# Approximate values from a learned model for known or invented materials

Rb5Gd2Sc3O10 (Cmcm) / ML-r2SCAN+rVV10 / average electron effective mass 0.81 m0
SmCo(SeO₃)₂Cl (No. 2) / ML-r2SCAN+U+rVV10 / average electron effective mass 15.4 m0
K$_2$CuCl$_5$ (#107) / ML-r2SCAN+rVV10 / average electron effective mass 3.4 m0
LaWPoO$_6$ (#5) / ML-r2SCAN+U / average electron effective mass 2.59 m0